A fitted model's guesses for possibly hypothetical materials

Calculations on tetragonal BaSrO₂ (space group P4/mmm, no. 123) with ML-DFT-r2SCAN (remark: without LO-TO splitting) yield a highest zone-center phonon of 276 cm-1.

With ML-DFT-HSE06, we obtain for triclinic YSiTe₃ (space group P1̄, no. 2) a predicted band gap of 1.66 eV.